Within ML-r2SCAN, a-(B2O3)0.602(SiO2)0.305(Al2O3)0.093 (remark: a learned potential made the glass) is found to have a DC dielectric constant of 3.8.
Within ML-r2SCAN, a-Al0.65Sr0.21Hf0.14O0.64N0.55 (remark: a learned potential made the glass) is found to have a DC dielectric constant of 12.
Within ML-r2SCAN, a-Si42H30N16B12 (ρ = 2.011 g/cm³) (remark: a learned potential made the glass) is found to have a DC dielectric constant of 10.
a-Zr0.68Hf0.16Al0.11Si0.05O1.32N0.42 was studied in ML-r2SCAN (remark: a learned potential made the glass), where its DC dielectric constant equals 23.
amorphous TiBPOx (Ti:B:P = 55:40:5) was studied in ML-r2SCAN (remark: a learned potential made the glass), where its DC dielectric constant equals 14.
Within ML-r2SCAN, amorphous Hf50Al47Zr3 oxide (remark: a learned potential made the glass) is found to have a DC dielectric constant of 15.
amorphous Nb48Ge35P12B5 oxide was studied in ML-r2SCAN (remark: a learned potential made the glass), where its DC dielectric constant equals 11.
Within ML-r2SCAN, a-Ge23Si43Te34 (at.%) (remark: a learned potential made the glass) is found to have a DC dielectric constant of 17.